Machine-learning estimates, not calculations

[surrogate r²SCAN+rVV10] antiperovskite Ti3InN(111)/tetragonal Nb5Si3(101): work of interfacial separation = 3.9 J/m²
[surrogate r²SCAN+rVV10] P-6m2 GaSe(0001) on Pmc21 AlGaN2(110) [wurtzite (10-10)]: work of interfacial separation = 0.37 J/m²
[surrogate r²SCAN+rVV10] Fe(110) bonded to Ti-terminated TiB2(0001) (aluminium diboride type) (remark: this method has passed no lab check, and failed one on pairs that react): work of separation (WoS) = 5.2 J/m²
[surrogate r²SCAN+rVV10] cubic NbO(110)/cubic SnF3(100) (remark: this method failed a lab check: work of separation): work of interfacial separation = 2.49 J/m²
[surrogate r²SCAN+rVV10] Hf(0001) bonded to Mo2B(101) (CuAl2 type) (remark: this method has passed no lab check, and failed one on pairs that react): work of separation (WoS) = 4.85 J/m²
[surrogate r²SCAN+rVV10] cubic MgPd(110)/cubic CeO2(110) (remark: this method failed a lab check: work of separation): work of interfacial separation = 1.42 J/m²
[surrogate r²SCAN+rVV10] Pbcn FeAl3Si2(110) on P42/m La2Pd2O5(110) (remark: this method failed a lab check: work of separation): work of interfacial separation = 1.9 J/m²
[surrogate r²SCAN+rVV10] tetragonal NbAs(103)/monoclinic InTaO4(110) (remark: this method failed a lab check: work of separation): work of interfacial separation = 1.27 J/m²
[surrogate r²SCAN+rVV10] L10 MnPt(001)/orthorhombic Fe3Al2Si4(021): work of interfacial separation = 3.74 J/m²
[surrogate r²SCAN+rVV10] hexagonal Nb5N6(0001)/cubic HoTl(111): work of interfacial separation = 3.14 J/m²
[surrogate r²SCAN+rVV10] P4/mcc TaTe4(110) on P213 OsSi(110) (remark: this method failed a lab check: work of separation): work of interfacial separation = 1.62 J/m²
[surrogate r²SCAN+rVV10] orthorhombic Zr3AlN(001)/trigonal Hf2N2S(0001) (remark: this method failed a lab check: work of separation): work of interfacial separation = 2.55 J/m²
[surrogate r²SCAN+rVV10] tetragonal Hf3Si2(110)/orthorhombic Fe3Al2Si4(010): work of interfacial separation = 4.65 J/m²
[surrogate r²SCAN+rVV10] cubic VH2(110)/hexagonal YGa2(0001): work of interfacial separation = 2.35 J/m²
[surrogate r²SCAN+rVV10] I4/mmm MoSi2(001) on Fm-3m Ir2P(110): work of interfacial separation = 3.78 J/m²
[surrogate r²SCAN+rVV10] Fm-3m Pt(111) on Pm-3m Pd3Sn(111): work of interfacial separation = 3.71 J/m²
[surrogate r²SCAN+rVV10] cubic Li2Se(110)/cubic CsCl(110): work of interfacial separation = 0.43 J/m²
[surrogate r²SCAN+rVV10] P4/mmm MnIr(112) on Pna21 ZnGeN2(010) (remark: this method failed a lab check: work of separation): work of interfacial separation = 2.58 J/m²
[surrogate r²SCAN+rVV10] K(110) bonded to ZnGa2O4(001) (spinel type) (remark: this method failed a lab check: a work of adhesion's change between two substrates): work of separation (WoS) = 1.09 J/m²
[surrogate r²SCAN+rVV10] hexagonal Pt2B(10-10)/monoclinic CuAl(001): work of interfacial separation = 3.22 J/m²
[surrogate r²SCAN+rVV10] NaCl-type HoS(100)/Cu3Au-type PaIr3(100): work of interfacial separation = 3.04 J/m²
[surrogate r²SCAN+rVV10] hexagonal Cd(10-10)/rhombohedral Ba3As2O8(0001) (remark: this method failed a lab check: work of separation): work of interfacial separation = 0.41 J/m²
[surrogate r²SCAN+rVV10] Fm-3m LaH2(110) on I-42d CuInS2(110) (remark: this method failed a lab check: work of separation): work of interfacial separation = 1.87 J/m²
[surrogate r²SCAN+rVV10] NaCl-type NdTe(100)/cubic Ge(100) (remark: this method failed a lab check: work of separation): work of interfacial separation = 1.15 J/m²